These calculated values have been blurred a little, so none is exact

| Formula | Space group | Case | Theory | Result |
|---|---|---|---|---|
| wurtzite GaN | - | complex of As replacing a N atom and Mn replacing a Ga atom | approximate HSE06 | energy lowering upon pairing, As_N(0) + Mn_Ga(+1) → As_N–Mn_Ga(+1) 1.23 eV |
| monoclinic HfO2 | P21/c | lanthanum at a hafnium site paired with lutetium on the hafnium site | approximate HSE06 | binding energy (Fermi level at mid-gap) -0.21 eV |
| α-Al2O3 | - | Zn_Al-V_O complex | approximate HSE06 | complex binding energy for total charge +2 0.81 eV |
| 4H-SiC | - | complex of substitutional C on the Si sublattice and N substituting for C | approximate HSE06 | charge-conserving binding energy for C_Si(0) + N_C(+1) + e⁻ → C_Si–N_C(0) 2 eV |